Estimates for ideal, clean interfaces

Formula; Method; Work of separation [J/m²]
P-62m TaN(11-20) on Pm-3m LaPd3(100); ML-predicted r2SCAN+rVV10; 2.59